Estimates for ideal, clean interfaces

Task: estimate the ML-r²SCAN+rVV10 result for the Ni3S2(10-11) [R32]/Li2PdO2(001) [Immm] interface (remark: this method failed a lab check: work of separation).
Answer: work of separation 0.56 J/m^2

Task: estimate the ML-r²SCAN+rVV10 result for Cmcm CaAg(001) on Pnma LaScO3(001) (remark: this method failed a lab check: work of separation).
Answer: work of separation 1.39 J/m^2

Q: What does ML-r²SCAN+rVV10 give for P63/mmc Mg(10-10) on R-3m Ti8C5(0001)?
A: The work of separation is 3.02 J/m^2.

Q: What does ML-r²SCAN+rVV10 give for Fm-3m InTe(100) on P-3m1 CaMg2Sb2(10-11) (remark: this method failed a lab check: work of separation)?
A: The work of separation is 0.58 J/m^2.

Task: estimate the ML-r²SCAN+rVV10 result for the Pt(100) [Fm-3m]/RuB2(001) [Pmmn] interface.
Answer: work of separation 4.93 J/m^2

Task: estimate the ML-r²SCAN+rVV10 result for the GaTe(20-1) [C2/m]/NaRhO2(0001) [R-3m] interface.
Answer: work of separation 0.46 J/m^2

Task: estimate the ML-r²SCAN+rVV10 result for the ScPO4(110) [I41/amd]/Ta2O5(100) [C2/c] interface.
Answer: work of separation 1.66 J/m^2

Task: estimate the ML-r²SCAN+rVV10 result for the interface between Pt(001) and polar orthorhombic hafnia-type ZrO2(110) (remark: this method failed a lab check: a work of adhesion's change between two substrates).
Answer: work of separation 1.69 J/m^2

Task: estimate the ML-r²SCAN+rVV10 result for the LaN(100) [Fm-3m]/ZnGa2O4(100) [Fd-3m] interface.
Answer: work of separation 1.65 J/m^2

Q: What does ML-r²SCAN+rVV10 give for the Nb3Te(111) [Pm-3n]/ZnS(0001)A [P63mc] [4H polytype] interface (remark: this method failed a lab check: work of separation)?
A: The work of separation is 2.48 J/m^2.

Q: What does ML-r²SCAN+rVV10 give for the BaMg2Sb2(10-11) [P-3m1]/Nd2O2Se(01-11) [P-3m1] interface?
A: The work of separation is 0.69 J/m^2.

Task: estimate the ML-r²SCAN+rVV10 result for Pnnm FeAs2(101) on P63/mmc InGaO3(11-20).
Answer: work of separation 1.42 J/m^2

Q: What does ML-r²SCAN+rVV10 give for the BeSe(110) [F-43m]/Ga2O3(100) [C2/m] interface?
A: The work of separation is 0.28 J/m^2.

Task: estimate the ML-r²SCAN+rVV10 result for the interface between Mo(110) and Si2N2O(110) (remark: this method failed its lab check).
Answer: work of separation 2.53 J/m^2

Q: What does ML-r²SCAN+rVV10 give for the Cu(110) [Fm-3m]/PdGe(101) [Pnma] interface?
A: The work of separation is 2.87 J/m^2.

Task: estimate the ML-r²SCAN+rVV10 result for Pm-3m LaSn3(100) on I4/mcm CuAl2(101).
Answer: work of separation 1.7 J/m^2